Machine-learning estimates, not calculations

Formula, Space group, Case, Functional, Remark, Result
zircon (ZrSiO4), -, Mg–Li complex (Mg_Si–Li_Si), ML-predicted HSE06, shallow levels aren't counted, transition level ε(2-/3-) measured from the VBM 2.35 eV
monoclinic zirconia, P21/c, C–Ag complex (C_Zr–Ag_Zr), ML-predicted HSE06, shallow levels aren't counted, transition level ε(2-/3-) measured from the VBM 2.04 eV
B1 magnesium oxide, -, Cu–Cd complex (Cu_Mg–Cd_Mg), ML-HSE06, shallow levels aren't counted, transition level ε(0/-) measured from the VBM 3.68 eV
baddeleyite-type hafnium oxide, -, Fe–Al complex (Fe_i–Al_Hf), ML-predicted HSE06, shallow levels aren't counted, transition level ε(3+/2+) measured from the VBM 0.9 eV
alpha-quartz silica, P3221, C–Zn complex (C_i–Zn_Si), estimated HSE06, shallow levels aren't counted, transition level ε(0/-) measured from the VBM 3.37 eV
wurtzite beryllium oxide, P63mc, Hf–Hf complex (Hf_Be–Hf_Be), ML-HSE06, shallow levels aren't counted, transition level ε(+/0) measured from the VBM 6.64 eV
diamond cubic Si, Fd-3m, O on Si's site next to Pd on Si's site, ML-estimated HSE06, shallow levels aren't counted, transition level ε(0/-) measured from the VBM 0.9 eV
c-boron nitride, -, Y–F complex (Y_B–F_N), ML-estimated HSE06, shallow levels aren't counted, transition level ε(-/2-) measured from the VBM 5.26 eV
sinoite (disilicon dinitride oxide), -, Te–As complex (Te_O–As_O), surrogate HSE06, shallow levels aren't counted, transition level ε(2+/+) measured from the VBM 0.84 eV
rutile (titanium dioxide), -, Co–Y complex (Co_i–Y_Ti), surrogate HSE06, shallow levels aren't counted, transition level ε(3+/2+) measured from the VBM 0.3 eV
4H-silicon carbide, -, Te–F complex (Te_Si–F_C), surrogate HSE06, shallow levels aren't counted, transition level ε(3+/2+) measured from the VBM 1.33 eV
zincblende gallium arsenide, -, vacancy–Re complex (v_As–Re_Ga), estimated HSE06, shallow levels aren't counted, transition level ε(2+/+) measured from the VBM 0.09 eV
hafnon (hafnium silicate), -, Ti–Ga complex (Ti_Si–Ga_O), ML-HSE06, shallow levels aren't counted, transition level ε(3-/4-) measured from the VBM 6.71 eV
alpha-Al2O3, R-3c, Sc on Al's site next to Zr on Al's site, ML-HSE06, shallow levels aren't counted, transition level ε(0/-) measured from the VBM 6.78 eV
carbon (C), Fd-3m, complex of a substitutional vanadium atom and a substitutional P atom, ML-predicted HSE06, shallow levels aren't counted, transition level ε(0/-) measured from the VBM 5.13 eV
ordered Hf0.5Zr0.5O2, Pc, "Sr–C complex (Sr_Hf–C_O), ordered mixed crystal", ML-HSE06, shallow levels aren't counted, transition level ε(2+/0) measured from the VBM 3.18 eV